Estimated by a model fitted to DFT

Compound & Method & Remark & Work of separation [J/m²] \\
\hline
CsCuO (010) (Cmcm) on top of V2O5 (001) (P21/m) & ML-predicted r²SCAN+rVV10 & - & 1 \\
NbN (10-10) (P-6m2) on top of Ni (100) (Fm-3m) & ML-predicted r²SCAN+rVV10 & - & 3.34 \\
I4/mcm CoSn2(101) on Immm CsO(011) & ML-predicted r²SCAN+rVV10 & this method failed a lab check: work of separation & 0.37 \\
Pt2B (10-10) (P63/mmc) on top of CaPtF6 (01-12) (R-3) & ML-predicted r²SCAN+rVV10 & this method failed a lab check: work of separation & 0.86 \\
Ti2O (01-11) (P-3m1) on top of Cs2PtC2 (11-20) (P-3m1) & ML-predicted r²SCAN+rVV10 & this method failed a lab check: work of separation & 1.12 \\
TiTc (110) (Pm-3m) on top of CuS (0001) (P63/mmc) & ML-predicted r²SCAN+rVV10 & - & 4.02 \\
Dy (10-10) (P63/mmc) on top of LaRu2 (111) (Fd-3m) & ML-predicted r²SCAN+rVV10 & - & 2.74 \\
Nb2GaC (0001) (P63/mmc) on top of ScB2 (0001) (P6/mmm) & ML-predicted r²SCAN+rVV10 & - & 8.44 \\
Nb3B2 (111) (P4/mbm) on top of Co2Si (101) (Pnma) & ML-predicted r²SCAN+rVV10 & - & 5.05 \\
Ir2Si (001) (Pnma) on top of AlInN2 (110) (Pmc21) [wurtzite (10-10)] & ML-predicted r²SCAN+rVV10 & this method failed a lab check: work of separation & 2.39 \\
W (110) (Im-3m) on top of DyH2 (110) (Fm-3m) & ML-predicted r²SCAN+rVV10 & - & 2.6 \\
Sc (0001) coating on Ta2Si (101) (CuAl2 structure) & ML-predicted r²SCAN+rVV10 & this method has passed no lab check, and failed one on pairs that react & 3.48 \\